- SrYb(CN2)Br2 in Cm, monoclinic: ML-r2SCAN (remark: without LO-TO splitting) highest-frequency Γ mode without LO–TO splitting 2038 cm⁻¹
- AlO in Cccm: ML-r2SCAN+U (remark: without LO-TO splitting) highest-frequency Γ mode without LO–TO splitting 801 cm⁻¹
- Ba4FeTeO8 in Cmmm, orthorhombic: ML-r2SCAN+U (remark: without LO-TO splitting) highest-frequency Γ mode without LO–TO splitting 679 cm⁻¹
- CaTb2Zn15Te12S7 in R3m, rhombohedral: ML-r2SCAN (remark: without LO-TO splitting) highest-frequency Γ mode without LO–TO splitting 335 cm⁻¹
- Cs3Ti2SiBiPd2Au3 in I-42d, tetragonal: ML-r2SCAN (remark: without LO-TO splitting) highest-frequency Γ mode without LO–TO splitting 335 cm⁻¹
- TiAt2 in P-3m1, trigonal: ML-r2SCAN+rVV10 (remark: without LO-TO splitting) highest-frequency Γ mode without LO–TO splitting 200 cm⁻¹
- ZnPtTeO6 in P312, trigonal: ML-r2SCAN (remark: without LO-TO splitting) highest-frequency Γ mode without LO–TO splitting 691 cm⁻¹
- Ba4BiZr2SbO12 in R3: ML-r2SCAN (remark: without LO-TO splitting) highest-frequency Γ mode without LO–TO splitting 768 cm⁻¹
- Na5GdCu2P2S10 in Ibam: ML-r2SCAN (remark: without LO-TO splitting) highest-frequency Γ mode without LO–TO splitting 562 cm⁻¹
- SrCZrO5 in C2/c, monoclinic: ML-r2SCAN (remark: without LO-TO splitting) highest-frequency Γ mode without LO–TO splitting 1348 cm⁻¹
- NaAlO2 in C2221: ML-r2SCAN+rVV10 (remark: without LO-TO splitting) highest-frequency Γ mode without LO–TO splitting 912 cm⁻¹
- InO2 in Pa-3, cubic: ML-r2SCAN (remark: without LO-TO splitting) highest-frequency Γ mode without LO–TO splitting 736 cm⁻¹
- SrPd3O4 in Cmmm, orthorhombic: ML-r2SCAN (remark: without LO-TO splitting) highest-frequency Γ mode without LO–TO splitting 619 cm⁻¹
- Mg2Hg2TeS3 in C2, monoclinic: ML-HSEsol (remark: without LO-TO splitting) highest-frequency Γ mode without LO–TO splitting 343 cm⁻¹
- ZnMgS2 in R-3m, rhombohedral: ML-r2SCAN+rVV10 (remark: without LO-TO splitting) highest-frequency Γ mode without LO–TO splitting 345 cm⁻¹
- ScGeBO5 in P-1, triclinic: ML-r2SCAN (remark: without LO-TO splitting) highest-frequency Γ mode without LO–TO splitting 1056 cm⁻¹